Rough figures, taken from calculations and perturbed at random.

In this work, the VBO (ZrO2 relative to K3OI) for a ferroelectric orthorhombic ZrO2 (100)/K3OI (100) stack at the approximate r2SCAN+rVV10 with HSE06 band edges level is about -0.8 eV.
The approximate r2SCAN result for the association energy for (Mg_Ga-Mn_Ga)^{+} formed from Mg_Ga^{-} + Mn_Ga^{2+} (> 0 is attractive) of Mg at the Ga position paired with Mn at the Ga position in wurtzite gallium nitride is about 0.7 eV.
For the E(Ge site, interior of Ge) − E(main interface site) of the GaAs/Ge(110) heterojunction with Al replacing an interfacial Ge atom (1.46 x 10^14 cm^-2), approximate r2SCAN yields about 0.3 eV.
For C at the O position paired with Hf at the Ga position in beta-gallium oxide, the association energy for Fermi energy at the conduction band edge (> 0 is attractive) expected from approximate HSE06 is 0.78 eV.
What does approximate HSE06 give for the interface segregation energy with respect to a bulk-like site in Al0.25Ga0.75N of the Cd-for-Al or Cd-for-Ga substitution at the heterointerface of Al0.25Ga0.75N on (0001)-oriented GaN (2.85 x 10^14 cm^-2)? 0.06 eV.
What does approximate r2SCAN give for the GB segregation energy at the energetically preferred site of the Hg impurity in Ag at T = 650 K? about -0.26 eV.
When R32 Ni3S2(01-12) on Pca21 HfO2(110) (remark: this method failed a lab check: work of separation) is treated with approximate r2SCAN+rVV10, the ideal work of separation is about 1.0 J m⁻².
Evaluating the electron injection barrier shift for phosphorus substituted for silicon at site 1 (next to 1 Ge and 3 Si) in atomic plane 3 of wide sample 10 of an amorphous Ti0.50(Si,Ge)0.50 contact on Si0.5Ge0.5 with approximate r2SCAN (VASP, relaxed) gives about -0.3 eV.
The predicted association energy for Fermi energy at mid-gap (> 0 is attractive) for P at a substitutional site paired with Sn at a substitutional site in diamond-cubic germanium (Fd-3m), using approximate HSE06, is 0.0 eV.
What does approximate r2SCAN give for the interface segregation energy with respect to a bulk-like site in GaN of O_N at the In0.25Ga0.75N/GaN(0001) interface (2.85 x 10^14 cm^-2)? about -0.45 eV.
Here the interface segregation energy with respect to a bulk-like site in GaAs for P in place of As at the interface of Al0.25Ga0.75As on GaAs(001) (1.56×10¹⁴ per cm²) is given by approximate r2SCAN as about -0.07 eV.
Q: What is the approximate dielectric-dependent hybrid + SOC CBO (β-Al0.25Ga1.75O3 relative to β-AlGaO3) for β-AlGaO3/β-Al0.25Ga1.75O3 on β-Al1.5In0.25Ga0.25O3(010)? A: about -0.69 eV.
The table lists the approximate r2SCAN ΔG_seg at grain boundaries for S in Co at 700 K as about -1.2 eV.
As for the Mg impurity in Rh at T = 600 K, the GB segregation energy at the energetically preferred site with approximate r2SCAN comes out at about -0.49 eV.
Entry for interstitial H next to interstitial H in θ-Al2O3 (C2/m): approximate HSE06 association energy for neutral defects (> 0 is attractive) = 3.27 eV.
With exchange and correlation described by approximate HSE06, the association energy for neutral defects (> 0 is attractive) for Ga at a substitutional site paired with Ga at a substitutional site in silicon-I is 0.9 eV.
